These calculated values have been blurred a little, so none is exact

| Compound | Space group | Case | Theory | Remark | Result |
|---|---|---|---|---|---|
| wurtzite gallium nitride | P63mc | Ga-Fe pair (Ga_i–Fe_Ga) | approximate hybrid DFT (HSE06) | Fe_Ga–Ga_i(+2) has rearranged away from the named sites; Fe_Ga–Ga_i(+1) has rearranged away from the named sites | ε(+2/+1) − E_v 1.87 eV |
| θ-alumina | C2/m | vacancy-Ga pair (V_Al–Ga_Al) | approximate hybrid DFT (HSE06) | Ga_Al–v_Al(-3) may not be converged | ε(-2/-3) − E_v 2.13 eV |
| wurtzite aluminum nitride | P63mc | vacancy-Be pair (V_N–Be_Al) | approximate hybrid DFT (HSE06) | - | ε(+1/0) − E_v 1.52 eV |
| alpha-quartz SiO2 | P3221 | As on Si's site next to interstitial O | approximate hybrid DFT (HSE06) | - | acceptor ionization energy (0/-1) 2.58 eV |
| monoclinic ordered Hf0.5Zr0.5O2 | Pc | vacancy-F pair (V_Zr–F_O), atomically ordered alloy | approximate hybrid DFT (HSE06) | the host may rearrange around F_O–v_Zr(0); F_O–v_Zr can rearrange into a lower defect | acceptor ionization energy (0/-1) 1.57 eV |
| m-hafnium oxide | - | S-Ca pair (S_O–Ca_Hf) | approximate hybrid DFT (HSE06) | the host may rearrange around Ca_Hf–S_O(+6); Ca_Hf–S_O(+6) may not be converged; Ca_Hf–S_O(+4) may not be converged | ε(+6/+4) − E_v 0.59 eV |